Please note that all values here are machine-learned estimates of the indicated method's results, not actual calculations or measurements. Some random noise has been added.

With exchange and correlation described by ML-r2SCAN, the interface segregation energy (lowest-energy interface site minus semiconductor bulk site) for the B interstitial in the interfacial region of AuSn/Si(110) (remark: an idealized interface) is -2.0 eV.
For the neutral binding energy (referenced to the two isolated neutral defects, positive if pairing is favoured) for an interstitial S atom immediately neighbouring vanadium substituting for Ge in Ge (Fd-3m), the ML-HSE06 value is about 1.64 eV.
Next is rock salt-type NbN(001) covered first with a sheet density of 1.1e15 P atoms per cm² and then with Au(111) (remark: not checked against measurements), where ML-r2SCAN puts the work of separation at 0.8 J/m2.
For Mg on the Si sublattice at the buried interface of La (fcc)-covered SiGe(110) (remark: an idealized interface), we find the ML-r2SCAN segregation energy per atom (most stable interface position minus a position inside the semiconductor) to be about -1.6 eV.
ML-HSE06 predicts the pair stabilization energy (energy saved by combining two neutral defects into a neutral complex) for a pair of adjacent defects in TiO2 (I41/amd) comprising an extra Pd atom between lattice sites and substitutional vanadium on the Ti site to be 0.3 eV.
Going by ML-HSE06, the pair stabilization energy (energy saved by combining two neutral defects into a neutral complex) for a single Li interstitial next to the Ag_i defect in SiGe, ordered as zinc blende (the real alloy is random) should be 1.1 eV.
For Si containing the B interstitial attached to a vacancy with three Bi on neighbouring lattice sites, we find the ML-HSE06 attachment energy (one extra neutral interstitial joining a neutral cluster, positive if bound) to be about 3.81 eV.
